NaScSiO4 [Pnma] | ML-r²SCAN+rVV10, averaged at 300 K | ⟨mh*⟩ 3.1 m₀
6H-Ba3ZnRu2O9 | ML-DFT (r2SCAN) | hole effective mass 5 m₀
MgZn2As2 [P-3m1] | ML-DFT (r2SCAN) | static relative permittivity 29
(101) HfPtIn surface [Pnma] | ML-DFT-PBEsol | workfunction 4.3 eV
amorphous Zr85N15 oxide | ML-DFT (r2SCAN) (remark: a learned potential made the glass) | zero-frequency dielectric constant 23
Zr3Sc4Zn3N10 [Pnma], Mn_Sc | ML-hybrid DFT (HSE06) (remark: further charges may be stable) | (0/1-) CTL above the VBM 0.7 eV
amorphous Ta17.9Ti12.4O69.7 | ML-DFT (r2SCAN) (remark: a learned potential made the glass) | estimated E_gap (incl. tail states) 3.1 eV
single-layer BiOBr supported on Ru(10-10) | ML-r²SCAN+rVV10 with HSE06 band edges (remark: this method failed a lab check) | Ec − EF at the interface -0.5 eV
LaPt2/GaP(110) Schottky junction | ML-DFT (r2SCAN) | interface energy per unit area 0.4 J m⁻²
amorphous Ge24.6Bi10.5O64.9 | ML-r²SCAN+rVV10 (remark: a learned potential made the glass) | volumetric mass density 5.5 g/cm³
Cs2Se3 [Cmc21], Vac_Cs, at the defect's most favorable μ limit | ML-r²SCAN+rVV10 with HSE06 band edges (remark: further charges may be stable) | E_form (EF at midgap) 0.8 eV
BaCuPdF6 [C2] | ML-DFT (r2SCAN) | average electron effective mass 33 m₀
La2Be2GeO7 [P-421m], interstitial Cu | an ML model of the study of a defect (r²SCAN, against HSE06's band edges) (remark: further charges may be stable) | ΔEf of the defect at midgap under optimal growth conditions for its formation 2.8 eV
Mn3Te2S [Cmc21] | ML-r²SCAN+rVV10 | bulk modulus B0 38 GPa
Mg5Fe32Cu35 [P2/m] | ML-DFT-PBEsol | bulk resistivity at room temperature 13 uOhm cm
Zr12Ta7MnC8N8 [C2] | ML-DFT (r2SCAN) | estimated electronic band gap 0.0 eV